| Compound | Space group | Theory | Estimated lowest direct bandgap including spin-orbit interaction [eV] |
|---|---|---|---|
| bis(guanidinium) hexafluorosilicate | C2/m | ML-r2SCAN+rVV10 | 5.8 |
| HPaTe2 | R3m | ML-r2SCAN+rVV10 | 1.0 |